Values estimated by a neural network for real and hypothetical materials (not calculations):

ML-DFT (r2SCAN) predicts that Mg2Pb3O8 (space group R-3m) has a bulk modulus of 98 GPa.

ML-DFT (r2SCAN) predicts that MnSO3 (space group P-3) has a bulk modulus of 58 GPa.

ML-DFT (r2SCAN) predicts that DyCu5Si2Ni3 (space group Cmmm) has a bulk modulus of 161 GPa.

ML-DFT (r2SCAN) gives V3Pd12Al (space group P4/mmm) a bulk modulus of 185 GPa.